Properties predicted by machine learning for real and hypothetical materials (not simulated directly).

With ML-r²SCAN+D3, we obtain for amorphous Ga0.13Ge0.17Si0.13Te0.2Se0.37 (remark: a learned potential made the glass) a formation energy of -0.24 eV atom⁻¹.
Calculations on amorphous Si34Al33Hf33 oxide with ML-r²SCAN+rVV10 (remark: a learned potential made the glass) yield a density of 5.00 g/cc.
With an ML model of the study of a defect (r²SCAN+rVV10, against HSE06's band edges), we obtain for As on S's site in Ag2HgGeTe2S2 (C2) (remark: further charges may be stable) a mid-gap defect formation energy in the most favourable chemical-potential limit of 0.74 eV.
With ML-r2SCAN, we obtain for Ba3CaTe4 (Cmmm) (remark: without LO-TO splitting) an ω_max(Γ) of 149 cm-1.
With ML-r²SCAN with HSE06 band edges, we obtain for PtCoO2 on ZnO(10-10) (remark: this method failed a lab check) a Schottky barrier to the conduction band of 1.25 eV.
Calculations on an Y (0001) coating on NaTaO3 (010) with ML-r²SCAN+rVV10 (remark: this method failed a lab check) yield an interface separation energy of 1.53 J m-2.
With ML-r²SCAN with HSE06 band edges, we obtain for N on the O site (N_O) in Sr3W2O9 (C2/c) (remark: further charges may be stable) a transition level ε(+1/0) measured from the VBM of 1.76 eV.
Calculations on Cs4U(SCN)8 (P4/n) with ML-r2SCAN yield a high-frequency dielectric constant ε∞ of 3.05.
With ML-HSE06, we obtain for LiScBeP2 (P3m1) a predicted band gap of 0.59 eV.
With an ML model of a learned potential, we obtain for amorphous Al0.88Zn0.12O1.44 a density of 3.07 g/cc.
With ML-r2SCAN, we obtain for a neutral Se vacancy (V_Se) in Co5Se4 (P2/m) (μ_Se at the Se-rich limit) a formation enthalpy of 2.68 eV.
With ML-r²SCAN+U, we obtain for a neutral O vacancy in Ba5Mn5O13 (P4/m) (O-rich) a formation enthalpy of 2.68 eV.
With ML-DD-RSH-CAM, we obtain for a F interstitial (F_i) in LuInF6 (Pmn21) (remark: further charges may be stable) a transition level ε(+1/0) measured from the VBM of 2.96 eV.
Calculations on NiSnF4 (P-1) with ML-r²SCAN+U and HSE06 yield a static dielectric constant of 19.3.
Calculations on Nd on the Y site (Nd_Y) in Y2(CO3)3 (I213) (in the growth limit that most favours this defect) with ML-r²SCAN with HSE06 band edges (remark: further charges may be stable) yield a defect formation enthalpy with the Fermi energy at midgap of 0.20 eV.
With ML-r2SCAN, we obtain for amorphous Ge0.1As0.63Te0.27 (remark: a learned potential made the glass) an εs of 19.4.
With ML-r2SCAN, we obtain for a neutral I vacancy (V_I) in Y6I5F (C2/m) (μ_I at the I-rich limit) a formation enthalpy of 2.95 eV.
With ML-r²SCAN+D3, we obtain for amorphous As15Ge16Si11S40Se18 (remark: a learned potential made the glass) a formation energy of -0.28 eV atom⁻¹.
Calculations on Ge on the Ga site (Ge_Ga) in Cu3Ga3Te4Se2 (C2) with ML-HSE06 (remark: further charges may be stable) yield a transition level ε(+1/0) measured from the VBM of 0.90 eV.
Calculations on the InxGa1−xAs (x = 0.125)/InxGa1−xP (x = 0.5) heterojunction grown on GaAs(001) with ML-HSE06 with spin–orbit coupling (remark: this method failed a lab check) yield a CBO (In0.5Ga0.5P − In0.125Ga0.875As) of 0.32 eV.
With ML-r²SCAN+rVV10, we obtain for orthorhombic Co2Si (100) on top of cubic GaP (111)B (remark: this method failed a lab check) a work of separation per unit area of 3.72 J m-2.
Calculations on the (10-11) surface of Nb5Ge3As (R-3m) with ML-r2SCAN yield a work function φ of 4.14 eV.
Calculations on Er2Mg4Be4ZnSe4O8 (P-1) with ML-r²SCAN+rVV10 yield a G of 66 GPa.
With ML-r²SCAN+rVV10 with HSE06 band edges, we obtain for monolayer MoSe2 on Ir(111) (remark: this method failed a lab check) a Schottky barrier to the conduction band of 0.90 eV.